Neither calculated nor measured, every value below is a machine-learned model's estimate of what the named method would find. Some random noise has been added.

The estimated r²SCAN value of the relaxed adhesion energy (work per area to split the interface, minimized over which surface keeps the impurity) for Na(110) bonded to C54-structured TiSi2(001) with nitrogen at 12.3 atoms per nm² in between (remark: not checked against measurements) is about 1.0 J/m².
In estimated r2SCAN+rVV10, the relaxed separation work associated with the Sn(100)/VN(001) interface after the addition of 0.38 ML of fluorine (remark: this method has passed no lab check, and failed one on pairs that react) is about 0.8 J/m².
If estimated r2SCAN+rVV10 is used for Sn(100) on CoSi2(111) with aluminum at a dose of 1.4e15 cm^-2 between them (remark: this method has passed no lab check, and failed one on pairs that react), the resulting relaxed work of separation is 1.4 J/m².
The value we adopt for the estimated r²SCAN segregation energy per dopant atom of a substitutional tellurium atom at the interface of Si(001) with an overlayer of YRh2 (remark: an idealized interface) is -2.1 eV.
The predicted interfacial segregation energy (energy at the preferred interface site, taking the semiconductor interior as zero) for the a-Ta0.8B0.2O2.3/Si3Ge(001) interface with one titanium atom in an interstitial position (remark: an idealized interface; a learned potential made the glass), using estimated r²SCAN, is -1.03 eV.
Based on estimated r²SCAN, the interfacial work of separation (both surfaces relaxed, impurity retained by the one that binds it more strongly) for a film of Ni(111) on LaOBr(001) with 1.0e15 sulfur atoms per square centimetre at the interface (remark: not checked against measurements) is estimated at 0.1 J/m².
The estimated HSE06 number for the complex binding energy (neutral pair from neutral constituents, energy released on pairing) of interstitial Fe next to interstitial Nb in zinc-blende SiGe (F-43m, an ordered alloy) is 1.3 eV.
If estimated r²SCAN is used for the Ti2Pd/Si(110) heterointerface hosting boron substituting for Si (remark: an idealized interface), the resulting interfacial dopant segregation energy is -1.0 eV.
Result for the Bi_Ge substitutional defect at the interface of Er5Si3 on Ge(111) (remark: an idealized interface), estimated r²SCAN level, interfacial dopant segregation energy: about -2.37 eV.
The estimated r²SCAN number for the segregation energy (final minus initial energy as the dopant leaves the semiconductor interior for the best interface site) of substitutional selenium on the Si site at the buried interface of HfRh3-covered Si(111) (remark: an idealized interface) is -1.8 eV.
Within the estimated r²SCAN approximation, the segregation energy (best interface site versus semiconductor bulk, negative values favour pile-up) for the Bi_Si substitutional defect at the plane of contact between Ni3Ge and SiGe(001) (remark: an idealized interface) takes the value about -1.13 eV.
Question: For a substitutional arsenic atom at the interface of a-Sc0.9Al0.1O1.5 on Si(001) (remark: an idealized interface; a learned potential made the glass), what is the dopant segregation energy (positive if the dopant prefers the semiconductor interior to every interface site) in estimated r²SCAN? Answer: about -0.5 eV.
The value we adopt for the estimated r²SCAN segregation energy (final minus initial energy as the dopant leaves the semiconductor interior for the best interface site) of the Te_Si substitutional defect at the interface that Si(110) forms with Ca (remark: an idealized interface) is -4.8 eV.
The estimated HSE06 prediction for the complex binding energy (neutral pair from neutral constituents, energy released on pairing) of a Ga-for-Ge substitution paired with a Ga-for-Ge substitution (Ga(Ge)–Ga(Ge)) in zinc-blende SiGe (an ordered alloy) is about 0.1 eV.
Within estimated r²SCAN, the interfacial work of separation for Y2O3(110) coated with Pd(001), with 2.5 oxygen atoms per square nanometre at the boundary (remark: not checked against measurements) comes to about 1.3 J/m².
